Task: estimate the ML-HSE06+D3 result for SrLa2O4 [R-3m].
Answer: static dielectric constant 24.6

Q: What does ML-DFT (r2SCAN) give for Sr2Cu2SeTeF2 [P4mm]?
A: The static dielectric constant is 12.5.